Surrogate-model predictions

We ran estimated r2SCAN+rVV10 on hexagonal cobalt(0001)/cubic lithium telluride (110) (remark: this method failed a lab check: work of separation) and found that its work of separation is 1.1 J/m².